Surrogate-model predictions

| Compound | Space group | System | Theory | Result |
|---|---|---|---|---|
| rhombohedral LaAlO3 | R-3c | Ge on Al's site next to N on O's site | surrogate hybrid DFT (HSE06) | complex binding energy for Fermi level at the valence band maximum (energy released on pairing) -0.66 eV |
| HfO₂ | Pca2₁, #29 | Al–Li defect pair (Al_Hf–Liᵢ) | surrogate hybrid DFT (HSE06) | complex binding energy for Fermi level at the conduction band minimum (energy released on pairing) 0.28 eV |
| zinc blende AsGa | - | As–F defect pair (As_Ga–F_As) | ML-estimated hybrid DFT (HSE06) | complex binding energy for Fermi level at the conduction band minimum (energy released on pairing) 1.95 eV |
| zinc blende GaSb | - | Ga–Cr defect pair (Ga_Sb–Crᵢ) | surrogate hybrid DFT (HSE06) | complex binding energy for neutral pair from neutral constituents (energy released on pairing) 1.68 eV |
| rutile GeO₂ | P4₂/mnm, #136 | vacancy-assisted diffusion of substitutional N on O sites, q = +3 | ML-hybrid DFT (HSE06) | migration barrier 2.35 eV |
| 2H-WS2 | P63/mmc | P on W's site next to Sr on W's site | surrogate hybrid DFT (HSE06) | complex binding energy for neutral pair from neutral constituents (energy released on pairing) 1.09 eV |
| β-Ga2O3 | C2/m | Fe on Ga's site next to Ti on Ga's site | surrogate hybrid DFT (HSE06) | complex binding energy for Fe_Ga⁰ + Ti_Ga¹⁺ -> (Fe_Ga-Ti_Ga)¹⁺ (energy released on pairing) 0.05 eV |
| zinc blende BN | F-43m, #216 | interstitial Ru diffusion, q = +1 | ML-estimated DFT (r2SCAN) | migration barrier 2.04 eV |